Formula; Symmetry; Theory; Result
Y3P; Pnma; ML-r²SCAN+rVV10; intraband plasma frequency 1.26 eV
Y2Ni2GaAl; Pm, monoclinic; ML-DFT (r2SCAN); intraband plasma frequency 3.62 eV
ErPtSr; P-62m, hexagonal; ML-DFT (r2SCAN); intraband plasma frequency 2.48 eV
La9Y3Cu4Si8Ni12; P3m1, trigonal; ML-DFT (r2SCAN); intraband plasma frequency 2.42 eV
Ni2PtPuO8; Cmmm; ML-r²SCAN+U; intraband plasma frequency 1.31 eV
MgPd2Al3; P6/mmm, hexagonal; ML-DFT (r2SCAN); intraband plasma frequency 5.39 eV
CaY4Sb4Te; P4/nmm, tetragonal; ML-DFT (r2SCAN); intraband plasma frequency 2.07 eV
Mg2NbPt3; P4/mmm, tetragonal; ML-DFT (r2SCAN); intraband plasma frequency 5.74 eV
ordered Ca0.5Sr0.5Ir2; P6/mmm, hexagonal; ML-DFT (r2SCAN); intraband plasma frequency 3.70 eV
BaMnN2; Cmce, orthorhombic; ML-r²SCAN+rVV10; intraband plasma frequency 1.31 eV
Ta2CNi; P-4m2, tetragonal; ML-r²SCAN, from the Fermi surface; direction-averaged plasma frequency 3.77 eV
ordered Ti0.5Hf0.5Pd3; P4/mmm, tetragonal; ML-r²SCAN, from the Fermi surface; direction-averaged plasma frequency 2.56 eV
Mg15Ge; P-6m2, hexagonal; ML-DFT (r2SCAN); intraband plasma frequency 5.23 eV
SrCu2Sn; R-3m; ML-DFT (r2SCAN); intraband plasma frequency 4.90 eV
Y2Ni3Si; Pmm2; ML-DFT (r2SCAN); intraband plasma frequency 3.99 eV
TiNbNiGa; P4mm, tetragonal; ML-DFT (r2SCAN); intraband plasma frequency 4.18 eV
Ni2PdCuN; Cm; ML-DFT (r2SCAN); intraband plasma frequency 3.14 eV
Sc6IrAl5; Aea2; ML-DFT (r2SCAN); intraband plasma frequency 2.46 eV
MgTa2Pd9; P4/mmm, tetragonal; ML-DFT (r2SCAN); intraband plasma frequency 2.17 eV
Ba2Ni6InGa; C2/m; ML-DFT (r2SCAN); intraband plasma frequency 2.18 eV
Ti5MoMn2; P-4m2, tetragonal; ML-DFT (r2SCAN); intraband plasma frequency 2.75 eV
Sc8Se3S4; C2/m; ML-r²SCAN+rVV10; intraband plasma frequency 2.65 eV
La2Ir4CaGe3; P-4m2; ML-DFT (r2SCAN); intraband plasma frequency 3.08 eV
ZrPdCuAl; P-6m2, hexagonal; ML-r²SCAN, from the Fermi surface; direction-averaged plasma frequency 3.56 eV